Key facts about ThB2
• ML-estimated mean atomic volume: 13.08 Å³